Learned estimates of DFT results (not calculations).

We ran ML-DFT (r2SCAN) on a dilute Ge dopant in Hf (P63/mmc) and found that its dissolution energy from the elemental solute is -0.63 eV.
We ran ML-DFT (r2SCAN) on a dilute La dopant in Ti (Im-3m) and found that its dissolution energy from the elemental solute is 1.64 eV.